Surrogate-model predictions

ML-HSE06 predicts that a single Co interstitial and the Mn interstitial side by side in InGaZnO4 (P2/m) (an ordered alloy) (remark: shallow levels aren't counted) has a charge transition level (+6/+5) below the conduction band minimum of 2.85 eV. estimated HSE06 predicts that one Cl atom in place of a host Ge atom paired with the Bi-on-Ge substitution at nearest-neighbour distance in germanium (remark: shallow levels aren't counted) has an energy of the +2/+1 transition below the conduction band bottom of 0.41 eV.